ML estimates:

[ML-DFT (r2SCAN)] Ba1 F1 Mg1 P1 in P4/nmm, tetragonal: ε_inf = 5.2